Machine-learning estimates for real and hypothetical materials

ML-r²SCAN gives Sr2PN3 (100) (space group Cmc21, No. 36) (from the bulk band edges) an E_vac − E_CBM of -0.50 eV. ML-r²SCAN predicts that intermetallic Ir2Rh2Pt (space group Cmcm, No. 63) has a maximum Drude plasma frequency of 7.22 eV.